# Output of a DFT surrogate for materials that may not exist (not simulated directly)

## YZrMnB6 (Pbam)
ML-r2SCAN meta-GGA results
plasma frequency: 2.2 eV